Compound; Space group; System; Functional; Remark; Result
AlGa2Li2PSe8; #2; -; ML-r2SCAN+rVV10; -; phonon zero-point energy EZP 34.6 meV per atom
HfCr2O8 (hafnium chromium oxide); #15; -; ML-DFT (r2SCAN); -; αel 17.9 Å³ per formula unit
AlNO4; #173; (11-20) facet; ML-DFT (r2SCAN); -; azimuthally averaged tensile surface stress 0.35 N/m
NbRh5In4; C2/m; neutral In vacancy; ML-DFT (r2SCAN); -; change in total cell magnetization due to one vacancy 0.001 μB
Dy3ZnAlO7 (dysprosium zinc aluminum oxide); #173; -; ML-DFT (r2SCAN); -; max. thickness-shear k² 3.1 %
melt-quenched amorphous AsSeS (atomic ratio As:Se:S = 26:68:6); -; -; ML-r2SCAN+rVV10; a learned potential made the glass; mean coordination number 2.2
Im-3m Cr(100) grown on R3m BaTiO3(11-20); -; -; ML-r2SCAN+rVV10; -; dipole potential step across the interface 0.27 eV
Cs3MnH6 (cesium manganese hydride); #225; -; ML-DFT (r2SCAN); -; shear wave velocity 1.41 km/s
Al3B16CdNi6Ta9Zn; #166; -; ML-DFT (r2SCAN); -; CIE L* 75.3
AgGe2I3Pd2S8; #5; -; ML-r2SCAN+rVV10 shifted to the HSE06 gap; -; threshold energy for direct absorption of 10 per micrometer 1.81 eV
Ti2Pt9Sb; P4/mmm; -; ML-DFT (r2SCAN); -; estimated band gap with SOC 0.00 eV
P5Sc2Si2Zr; #127; -; ML-DFT (r2SCAN); -; total solar absorptance of an opaque surface 50.7 %